Estimated by a model fitted to DFT

Calculations on Pm-3m YMg(110) on P42/mnm MoO2(001) with ML-predicted r2SCAN+rVV10 yield a work of separation of 2.81 J/m². Calculations on BaMoO<sub>3</sub>(111)/Ta<sub>3</sub>Al<sub>2</sub>C(100) with ML-predicted r2SCAN+rVV10 yield a work of separation of 3.17 J/m².